# Estimates from a network trained on simulations for materials that may not exist (not first-principles results)

A (100) slab of TlF3 in Fm-3m (from the bulk band edges) was studied in ML-DFT (r2SCAN), where its electron affinity (EA) equals 7.89 eV.

Within ML-DFT (r2SCAN), the (112) surface of PbGeO4 in I41/a (from the bulk band edges) is found to have an electron affinity (EA) of 7.04 eV.

A (010) slab of Ca3Al4O9 in P-1 (from the bulk band edges) was studied in ML-DFT (r2SCAN), where its electron affinity (EA) equals 1.48 eV.

Within ML-r2SCAN+rVV10, the (100) surface of AgI in P42/ncm (from the bulk band edges) is found to have an electron affinity (EA) of 4.06 eV.